Source of all values: a machine-learned model estimating the named method's output, not calculations or measurements. Some random noise has been added.

Estimated binding energy (positive if they attract) (between neutral defects) for the Mo-Sc pair (Mo_i–Sc_Si) in Si (silicon) (surrogate HSE06 hybrid DFT): 2.1 eV.
With the surrogate r2SCAN meta-GGA functional, the work of separation after relaxation for V-terminated VB2(0001) (aluminium diboride type) covered first with S at a dose of 1.1e15 cm^-2 and then with Ir(111) (remark: not checked against measurements) works out to about 0.9 J/m^2.
Estimated association energy for neutral defects (energy cost of separating the pair) for a defect pair of a native Zn interstitial and O-site As in ZnGaInO4 (#10, an ordered alloy) (surrogate HSE06 hybrid DFT): about 1.56 eV.
Estimated pairing energy for neutral defects (energy cost of separating the pair) for a Mo–Sr defect pair (Mo(Ge)–Sr(Ge)) in diamond-cubic germanium (Fd3̄m, no. 227) (surrogate HSE06 hybrid DFT): 2.1 eV.
Checked the surrogate HSE06 hybrid DFT binding energy E<sub>b</sub> for neutral defects (positive if bound) for the H–La complex (H<sub>N</sub>–La<sub>Al</sub>) in AlN (aluminum nitride) and got 2.0 eV.
Density functional theory with surrogate r2SCAN meta-GGA puts the interface segregation energy (referenced to the dopant inside the semiconductor, negative if the best interface site attracts it) for In occupying one Si site located at the Si(001)/In0.9P0.1O1.6 boundary (remark: an idealized interface; a learned potential made the glass) at 0.50 eV.
Within the surrogate r2SCAN+rVV10 approximation, the interfacial work of separation (both surfaces relaxed, impurity retained by the one that binds it more strongly) for AlN(10-10) (wurtzite type) coated with Co(0001), with 4.1e14 atoms/cm² of Cl at the boundary (remark: this method failed its lab check) takes the value 0.45 J/m^2.
For the relaxed work of separation of a film of Cr(110) on GeO2(110) (rutile structure) with 1.4e15 atoms/cm² of F at the interface (remark: not checked against measurements), surrogate r2SCAN meta-GGA yields 0.07 J/m^2.
If you need the binding energy (positive if they attract) (between neutral defects) for a vacancy–sodium defect pair ($\mathrm{V_{Si}}$–$\mathrm{Na_{i}}$) in zincblende Si$_{0.5}$Ge$_{0.5}$ (long-range-ordered alloy), surrogate HSE06 hybrid DFT gives 2.05 eV.
